Approximate values: calculated results with some random noise added.

At the approximate DFT (r2SCAN) level, the energy relative to the main interface site (in place of Si, in the second atomic layer of Si) for Sb in place of Si at the interface of GaP on Si(001) (1.69×10¹⁴ per cm²) is -0.01 eV.
Using approximate DFT (r2SCAN), we find that the segregation energy (from the interior of Si) for Na as an interstitial at the interface of Si0.75Ge0.25 on Si(001) (1.69×10¹⁴ per cm²) (remark: the alloy is an ordered stand-in) is about -0.18 eV.
Estimated partition energy (inside Ge less inside Si) for Mg in place of Ge or Si at the interface of Ge on Si(111) (1.95×10¹⁴ per cm²) (approximate hybrid DFT (HSE06)): about -1.1 eV.
For the electron barrier from the first layer into the second for a GaAs1−xSbx (x = 0.9375)/AlxGa1−xSb (x = 0.375) heterostructure on a (001) Al0.375Ga0.625Sb substrate, the approximate HSE06 with spin–orbit coupling value is about 0.49 eV.
According to approximate r²SCAN+rVV10 with HSE06 band edges, the valence offset (film less substrate) for a MgSiAs2(101)/Sb2Se3(100) junction equals about 0.5 eV.
Note that the approximate DFT (r2SCAN) transition level above valence band (+1/0) for the N–H complex (N(O)–H(i)) in B1 MgO is about -0.16 eV.
In approximate DFT (r2SCAN), the lowest energy found relative to the nearest pair (charge 0, 3.69 Å apart) associated with the B–F complex (B(Si)–F(O)) in Si2N2O (#36) is 2.14 eV.
Within the approximate hybrid DFT (HSE06) approximation, the binding energy (positive if they attract) (between neutral defects) for Ge on C's site next to a vacancy of C in C (Fd-3m) takes the value about 6.1 eV.
For vacancy-mediated Zr diffusion on the La sublattice in hexagonal La2O3 (2- charge state), we find the approximate DFT (r2SCAN) upper bound on the migration barrier (in all three dimensions) to be 3.3 eV.
The binding energy (positive if they attract) (Li_Ga(0) + Li_Ga(+1) → Li_Ga–Li_Ga(+1)) that approximate DFT (r2SCAN) assigns to the Li–Li complex (Li(Ga)–Li(Ga)) in monoclinic Ga2O3 (remark: the host may rearrange around Li_Ga–Li_Ga(+1)) is about 0.82 eV.
For the valence offset (film less substrate) for Pnma PbBr2(001) on F-43m InP(111)B, the approximate r²SCAN+rVV10 with HSE06 band edges value is about -2.47 eV.
The short answer is that the approximate r²SCAN+rVV10 work of separation for the Sc(0001)/IrO2(100) (rutile structure) interface (remark: the interface didn't stay intact; this method failed its lab check) is 12.02 J/m².
Using approximate DFT (r2SCAN), we find that the segregation energy per defect for the Rh Σ19(331) GB (2× supercell) with co-segregated Si (interstitial site 2 and the small-volume substitutional site) and B (interstitial site 3 and the large-volume substitutional site) is -0.28 eV.
Approximate hybrid DFT (HSE06) predicts the segregation energy (from the interior of Si0.5Ge0.5) for S in place of Ge or Si at the interface of Si0.5Ge0.5 on Si(111) (1.95×10¹⁴ per cm²) (remark: the alloy is an ordered stand-in) to be about -0.18 eV.
At the approximate DFT (r2SCAN) level, the segregation energy (from the interior of Ge) for P in place of Ge or Si at the interface of Ge on Si(110) (1.59×10¹⁴ per cm²) is about -0.1 eV.
